* Zn4B6O12S (I-43m, no. 217), Zn vacancy hopping, ion charge: 3, path: the easiest: ML-r2SCAN on a learned potential's paths migration barrier 1.05 eV
* ordered LaSb0.75P0.25 (P-43m, no. 215), La vacancy hopping, ion charge: 3, path: the easiest: ML-r2SCAN+rVV10 on a learned potential's paths migration barrier 1.55 eV
* SnVO3F (C2/m), F migration by the vacancy mechanism, charge: -1, path: the easiest: ML-r2SCAN+rVV10 on a learned potential's paths migration barrier 0.91 eV
* Mg5NbN5 (Pbcm, no. 57), migration of the Mg interstitial, ion charge: 2, path: the easiest: ML-r2SCAN on a learned potential's paths migration barrier 0.73 eV
* Sc3Zr2In4 (C2/m, no. 12), migration of the Zr interstitial, path: the easiest: ML-r2SCAN on a learned potential's paths migration barrier 0.62 eV
* RbThTe2F (P2_1/m, no. 11), F vacancy hopping, ion charge: -1, path: the easiest: ML-r2SCAN+rVV10 on a learned potential's paths migration barrier 1.06 eV
* Ac2Pt2Te7 (Fd-3m, no. 227), Ac vacancy hopping, ion charge: 3, path: the easiest: ML-HSE06 on a learned potential's paths migration barrier 1.91 eV
* CuAlS2 (I-42d, no. 122), migration of the Cu interstitial, ion charge: 1, path: the easiest: ML-HSE06 on a learned potential's paths migration barrier 0.09 eV
* Zr3Tl2Cu6Sn4S12 (C2/m, no. 12), Zr vacancy hopping, ion charge: 2, path: the easiest: ML-r2SCAN on a learned potential's paths migration barrier 1.84 eV
* Ba2NiCuP2 (P-6m2, no. 187), Cu vacancy hopping, ion charge: 2, path: the easiest: ML-r2SCAN+rVV10 on a learned potential's paths migration barrier 1.38 eV
* PaSc (P-6m2), Pa migration by the vacancy mechanism, path: the easiest: ML-r2SCAN on a learned potential's paths migration barrier 0.88 eV
* PrInO3 (P6_3cm, no. 185), Pr vacancy hopping, ion charge: 3, path: the easiest: ML-HSE06 on a learned potential's paths migration barrier 2.80 eV
* Zr5Ge4 (P1, no. 1), Ge vacancy hopping, path: the easiest: ML-r2SCAN on a learned potential's paths migration barrier 1.35 eV
* SrMoO4 (I4_1/a, no. 88), Sr vacancy hopping, ion charge: 2, path: the easiest: ML-r2SCAN on a learned potential's paths migration barrier 1.91 eV
* Cs3Tl(SeO4)2 (P-3m1, no. 164), O vacancy hopping, ion charge: -2, path: the easiest: ML-HSE06 on a learned potential's paths migration barrier 0.49 eV
* ScTa3C3 (I4/mmm, no. 139), Ta vacancy hopping, path: the easiest: ML-r2SCAN on a learned potential's paths migration barrier 3.79 eV
* CaHfO (Cmcm, no. 63), O vacancy hopping, path: the easiest: ML-r2SCAN on a learned potential's paths migration barrier 2.29 eV
* CuCo5Se8 (F-43m), Se migration by the interstitial mechanism, path: the easiest: ML-r2SCAN on a learned potential's paths migration barrier 0.39 eV
* CsLaPdO3 (C2/m, no. 12), O vacancy hopping, ion charge: -2, path: the easiest: ML-HSE06 on a learned potential's paths migration barrier 0.81 eV
* Zr2Se3 (P-31c, no. 163), Se vacancy hopping, path: the easiest: ML-r2SCAN on a learned potential's paths migration barrier 1.77 eV
* In8Ga3S19 (P21), S migration by the vacancy mechanism, path: the easiest: ML-HSE06 on a learned potential's paths migration barrier 0.94 eV
* Ni2P (Pnma), Ni migration by the vacancy mechanism, path: the easiest: ML-r2SCAN on a learned potential's paths migration barrier 0.93 eV
* AuInMoS4 (P-3, no. 147), S vacancy hopping, ion charge: -2, path: the easiest: ML-HSE06 on a learned potential's paths migration barrier 1.01 eV
* ordered Hf0.875Ti0.125C (C2/m, no. 12), C vacancy hopping, path: the easiest: ML-r2SCAN on a learned potential's paths migration barrier 4.17 eV